Within ML-r²SCAN+rVV10, amorphous Bi oxide (remark: a learned potential made the glass) is found to have a density of 8.33 g/cm³.
non-crystalline Zr–Al–O–N (22.5 at.% Zr, 18.4 at.% Al, 31.9 at.% O and 27.2 at.% N) was studied in ML-r²SCAN+rVV10 (remark: a learned potential made the glass), where its density equals 4.64 g/cm³.
Within ML-r2SCAN, a-CoFeB (atomic ratio Co:Fe:B = 52:40:8) (remark: a learned potential made the glass) is found to have a density of 8.15 g/cm³.
Within ML-r2SCAN, a-CoHfB (atomic ratio Co:Hf:B = 79:10:11) (remark: a learned potential made the glass) is found to have a density of 9.71 g/cm³.
a-NiCoB (atomic ratio Ni:Co:B = 70:13:17) was studied in ML-r2SCAN (remark: a learned potential made the glass), where its density equals 8.52 g/cm³.
non-crystalline W–Hf–O (15.5 at.% W, 12.7 at.% Hf and 71.8 at.% O) was studied in ML-r²SCAN+rVV10 (remark: a learned potential made the glass), where its density equals 6.67 g/cm³.
Within ML-r²SCAN+rVV10, non-crystalline GaGeTeSe (atomic ratio Ga:Ge:Te:Se = 19:46:25:10) (remark: a learned potential made the glass) is found to have a density of 5.29 g/cm³.
non-crystalline SbSeS (atomic ratio Sb:Se:S = 9:63:28) was studied in ML-r²SCAN+rVV10 (remark: a learned potential made the glass), where its density equals 3.85 g/cm³.
Within ML-r²SCAN+rVV10, non-crystalline GeAsSe (atomic ratio Ge:As:Se = 33:14:53) (remark: a learned potential made the glass) is found to have a density of 4.48 g/cm³.
Within ML-r²SCAN+rVV10, non-crystalline Mg–Al–Li–O (21.8 at.% Mg, 20.9 at.% Al, 2.7 at.% Li and 54.5 at.% O) (remark: a learned potential made the glass) is found to have a density of 2.95 g/cm³.
non-crystalline Si–La–O (24.3 at.% Si, 10.9 at.% La and 64.9 at.% O) was studied in ML-r²SCAN+rVV10 (remark: a learned potential made the glass), where its density equals 3.76 g/cm³.
a-ZrFe (atomic ratio Zr:Fe = 59:41) was studied in ML-r2SCAN (remark: a learned potential made the glass), where its density equals 6.95 g/cm³.
Within ML-r²SCAN+rVV10, non-crystalline Sn–Al–Ti–O (24 at.% Sn, 8.7 at.% Al, 2.1 at.% Ti and 65.2 at.% O) (remark: a learned potential made the glass) is found to have a density of 5.83 g/cm³.
Within ML-r2SCAN, non-crystalline ZrCuN (atomic ratio Zr:Cu:N = 55:22:23) (remark: a learned potential made the glass) is found to have a density of 6.85 g/cm³.
Within ML-r²SCAN+rVV10, non-crystalline SiSeS (atomic ratio Si:Se:S = 40:24:36) (remark: a learned potential made the glass) is found to have a density of 2.44 g/cm³.
a-TaNb (atomic ratio Ta:Nb = 84:16) was studied in ML-r2SCAN (remark: a learned potential made the glass), where its density equals 14.74 g/cm³.
Within ML-r²SCAN+rVV10, amorphous B60Ti28Sc12 oxide (remark: a learned potential made the glass) is found to have a density of 2.80 g/cm³.
Within ML-r²SCAN+rVV10, amorphous Al64P36 oxide (remark: a learned potential made the glass) is found to have a density of 2.75 g/cm³.
Within ML-r²SCAN+rVV10, non-crystalline Si–Ba–Nb–Al–O–N (23.7 at.% Si, 7.2 at.% Ba, 5.2 at.% Nb, 4 at.% Al, 32.3 at.% O and 27.5 at.% N) (remark: a learned potential made the glass) is found to have a density of 3.78 g/cm³.
Within ML-r²SCAN+rVV10, non-crystalline GeSiPSe (atomic ratio Ge:Si:P:Se = 37:12:15:36) (remark: a learned potential made the glass) is found to have a density of 4.19 g/cm³.
non-crystalline Ta–Si–O (24.3 at.% Ta, 5 at.% Si and 70.7 at.% O) was studied in ML-r²SCAN+rVV10 (remark: a learned potential made the glass), where its density equals 6.58 g/cm³.
Within ML-r2SCAN, amorphous Fe83P8Sr9 (remark: a learned potential made the glass) is found to have a density of 6.52 g/cm³.
Within ML-r²SCAN+rVV10, non-crystalline Sn–Sc–Ta–Ge–O (20.1 at.% Sn, 5.7 at.% Sc, 5 at.% Ta, 2.7 at.% Ge and 66.6 at.% O) (remark: a learned potential made the glass) is found to have a density of 6.32 g/cm³.
Within ML-r²SCAN+rVV10, amorphous Sb46Pb37S17 (remark: a learned potential made the glass) is found to have a density of 6.92 g/cm³.